Estimated by a model fitted to DFT

crystal & functional & remark & result \\
\hline
I41/amd MoB(001) on R-3m Bi(01-12) & surrogate r²SCAN+rVV10 & - & separation work 1.67 J m-2 \\
cubic BaSnO₃ (100) on cubic TiNiSn (110) & surrogate r²SCAN+rVV10 & - & separation work 2.5 J m-2 \\
Pm-3m Fe4N(110) on F-43m AlSb(110) & surrogate r²SCAN+rVV10 & this method failed a lab check: work of separation & separation work 1.8 J m-2 \\
orthorhombic Pd₇Se₄ (010) on cubic YbHg (110) & surrogate r²SCAN+rVV10 & - & separation work 2.85 J m-2 \\
In (101)/C49-type HfSi₂ (111) stack & surrogate r²SCAN+rVV10 & this method has passed no lab check, and failed one on pairs that react & ideal work of separation (W_sep) 1.39 J m-2 \\
P63/mmc Cd(0001) on P42/nmc HfO2(100) & surrogate r²SCAN+rVV10 & this method failed a lab check: work of separation & separation work 0.66 J m-2 \\
Fd-3m HfMo2(100) on I4/mcm Zr2Si(101) & surrogate r²SCAN+rVV10 & - & separation work 4.48 J m-2 \\
A15 W (111) on cubic SrF₂ (111) & surrogate r²SCAN+rVV10 & this method failed a lab check: work of separation & separation work 1.47 J m-2 \\
face-centered cubic Au (100) on monoclinic TaAs₂ (201̄) & surrogate r²SCAN+rVV10 & - & separation work 2.04 J m-2 \\
tetragonal Pt₂Si (100) on orthorhombic PdSi (101) & surrogate r²SCAN+rVV10 & - & separation work 2.59 J m-2 \\
P-3m1 NiTe2(0001) on Pnma SrCO3(001) & surrogate r²SCAN+rVV10 & this method failed a lab check: work of separation & separation work 0.28 J m-2 \\
cubic NdB₆ (111) on CrSi2-type NbGe₂ (0001) & surrogate r²SCAN+rVV10 & - & separation work 2.27 J m-2 \\